Surrogate-model predictions

ML-predicted r2SCAN+rVV10 gives Pm-3m MgAg(111) on R-3m Bi2Se3(0001) (remark: this method failed a lab check: work of separation) a work of separation per unit area of 1.27 J/m^2. ML-predicted r2SCAN+rVV10 gives the P42/mnm MoO2(101)/Cmc21 Si2N2O(100) interface (remark: this method failed a lab check: work of separation) a work of separation per unit area of 3.48 J/m^2.